Estimated by a model fitted to DFT

tetragonal W2B(211) on top of tetragonal Y2BiO2(101)
functional: surrogate r²SCAN+rVV10
interfacial work of separation: 1.88 J/m^2

cubic CoSi(100) on top of A15 Cr3Si(110)
functional: surrogate r²SCAN+rVV10
interfacial work of separation: 4.68 J/m^2